Output of a DFT surrogate for materials that may not exist (not simulated directly).

[ML-DFT (r2SCAN)] Zr3AlZn4 in Pmmm, orthorhombic: G-modulus = 54 GPa
[ML-r2SCAN+U] CsAg2Mn2F7 in P-6m2: G-modulus = 17.8 GPa
[ML-DFT-PBEsol] YBi2TaO8 in P63/m: G-modulus = 52 GPa
[ML-r2SCAN+rVV10] CuNiFeKrS4 in P2_1/c, monoclinic: G-modulus = 22.4 GPa
[ML-DFT (r2SCAN)] Ni3Ir2Pt4P2 in R-3m, rhombohedral: G-modulus = 76 GPa
[ML-DFT (r2SCAN)] ThAg4Cd in P2/m, monoclinic: G-modulus = 28.7 GPa
[ML-DFT (r2SCAN)] CsRb6NaRe4N12 in P-1: G-modulus = 13.4 GPa
[ML-r2SCAN+rVV10] H18C16N3O5 in C2/c, monoclinic: G-modulus = 6.2 GPa
[ML-DFT (r2SCAN)] SbAs3O9 in C2: G-modulus = 19.5 GPa
[ML-DFT (r2SCAN)] Ni2ZnAlGeSi in Pnma, orthorhombic: G-modulus = 54 GPa
[ML-r2SCAN+rVV10] AgAuInGaTe4 in I-4, tetragonal: G-modulus = 15.8 GPa
[ML-DFT (r2SCAN)] AlSn4GePd in R-3m, rhombohedral: G-modulus = 22.3 GPa